Properties predicted by machine learning (not first-principles results).

1. orthorhombic Sn3SrV (Pmn2_1, orthorhombic): ML-r2SCAN real relative permittivity (n² − k²) at 633 nm 5
2. trigonal AlCoRhZn (P3, trigonal): ML-r2SCAN degree of spin polarisation at the Fermi energy -5 %
3. monoclinic AgBi3Na2O6 (C2/c, monoclinic): ML-r2SCAN elastic modulus (E) 56 GPa
4. monoclinic La2PtU (P2_1/m, monoclinic): ML-r2SCAN imaginary part of the interband dielectric function at 1.5 eV 33